# Properties predicted by machine learning for materials that may not exist (not simulated directly)

compound & symmetry & system & theory & ionisation energy [eV] \\
\hline
B$_2$AsN & Cmce & (100) facet & ML-r²SCAN+rVV10 & 5.12 \\
barium nickelate & Pnma & (101) facet & ML-DFT (r2SCAN) & 4.11 \\
Be3CdTe4 & I-42m & (110) surface & ML-r²SCAN+rVV10 & 5.59 \\
Cs$_2$TiTeS$_2$ & Cmcm & (001) facet & ML-r²SCAN+rVV10 & 4.26 \\
ordered Mg$_{0.8}$Cd$_{0.2}$Te & R3m & (11$\bar{2}$0) facet & ML-r²SCAN+rVV10 & 5.89 \\
Rb$_2$Li$_2$Cu$_2$SeS$_2$ & I$\bar{4}$m2 & (100) facet & ML-DFT (r2SCAN) & 3.10 \\
C$_{13}$H$_{12}$Br$_2$N$_4$OPb & P$\bar{1}$ & (001) facet & ML-DFT (r2SCAN) & 5.70 \\
strontium molybdate & P2/c & (010) facet & ML-r²SCAN+rVV10 & 7.26 \\
strontium selenogallate & R$\bar{3}$m & (0001) facet & ML-r²SCAN+rVV10 & 5.33 \\
LuInCl6 & R-3 & (01-12) surface & ML-DFT (r2SCAN) & 8.49 \\
C$_7$H$_4$CuN$_4$O$_3$ & P$\bar{1}$ & (111) facet & ML-DFT (r2SCAN) & 6.34 \\
CsLiNa4P2 & R-3m & (0001) surface & ML-DFT (r2SCAN) & 1.65 \\
tin monoxide & P2$_1$2$_1$2$_1$ & (010) facet & ML-DFT (r2SCAN) & 5.00 \\
RaCdSe$_2$ & Pmn2$_1$ & (010) facet & ML-r²SCAN+rVV10 & 5.22 \\
NaCuSnS$_3$ & P2$_1$/m & (010) facet & ML-DFT (r2SCAN) & 4.72 \\
Li$_2$NpO$_4$ & Pnma & (100) facet & ML-DFT (r2SCAN) & 5.25 \\
CoSc$_2$Mo$_2$O$_{12}$ & P2/m & (10$\bar{2}$) facet & ML-DFT (r2SCAN) & 7.71 \\
BaTa$_2$Se$_6$ & Pmc2$_1$ & (012) facet & ML-DFT (r2SCAN) & 5.32 \\
K$_2$NaGaBi$_2$ & Ibam & (010) facet & ML-r²SCAN+rVV10 & 2.47 \\
Zr$_6$SiI$_{12}$ & R$\bar{3}$ & (10$\bar{1}$1) facet & ML-r²SCAN+rVV10 & 4.10 \\
Hg$_2$SbSe$_2$P & P2$_1$ & (101) facet & ML-DFT (r2SCAN) & 5.48 \\
Ra$_7$Th(BO$_3$)$_6$ & R$\bar{3}$ & (21$\bar{3}$1) facet & ML-DFT (r2SCAN) & 4.05 \\
CoGa$_3$As$_2$Te$_2$ & P$\bar{4}$m2 & (001) facet & ML-DFT (r2SCAN) & 5.02 \\
YSb$_7$(PO$_4$)$_8$ & Cm & (201) facet & ML-r²SCAN+U & 6.98 \\
Pa$_2$GeO$_6$ & P2$_1$/m & (20$\bar{1}$) facet & ML-r²SCAN+rVV10 & 6.17 \\
Mg$_4$MnTe$_4$Se & I$\bar{4}$ & (210) facet & ML-DFT (r2SCAN) & 5.81 \\
Sr3ZnTe4Se4 & P-1 & (02-1) surface & ML-r²SCAN+rVV10 & 4.85 \\
K$_3$Ga$_3$Te$_2$S$_4$ & I$\bar{4}$2m & (110) facet & ML-r²SCAN+rVV10 & 4.60 \\
BeZn3CdS5 & P2/m & (121) surface & ML-DFT (r2SCAN) & 6.36 \\
Sr$_2$MgH$_6$ & P$\bar{3}$m1 & (0001) facet & ML-r²SCAN+rVV10 & 4.00 \\
MgCd2Cl6 & C2/c & (100) surface & ML-DFT (r2SCAN) & 7.98 \\
Hf$_2$(CN$_2$)N$_2$ & P6$_3$/mmc & (10$\bar{1}$0) facet & ML-DFT (r2SCAN) & 5.57 \\